Surrogate-model predictions for real and hypothetical materials

| compound | symmetry | system | method | remark | result |
|---|---|---|---|---|---|
| AlBaGaO₄ | P2₁/c, no. 14 | (010) surface | ML-r²SCAN | - | IP 5.33 eV |
| Ba/InGaAs₂(001) metal-semiconductor junction | - | - | ML-r²SCAN | - | interfacial energy σ -2.69 J m-2 |
| In4SiSb2Te | I-42m | Si vacancy | ML-DD-RSH-CAM | further charges may be stable | E(+/0) - E_VBM 0.34 eV |
| O₆Pu₂Sn | C2/m, no. 12 | temperature: 300 | ML-r²SCAN | - | average lattice thermal conductivity κL at 300 K without isotope scattering (Boltzmann transport equation, r2SCAN) 9.2 W m-1 K-1 |
| LuB2 on Si(001), with segregated B | - | - | ML-r²SCAN | - | interfacial energy σ 1.32 J m-2 |
| Al₂ErO₄Sn | C2/m, no. 12 | - | ML-r2SCAN, quasi-harmonic to first order | - | mean linear thermal expansion coefficient at 300 K from r2SCAN 7.3 ppm/°C |
| C₁₂H₁₆O₅ | P1̄, no. 2 | - | ML-HSE | - | predicted VBM–CBM gap 4.54 eV |
| Sc3P2Se | P-1 | - | ML-r²SCAN | - | modulus of elasticity in shear 66 GPa |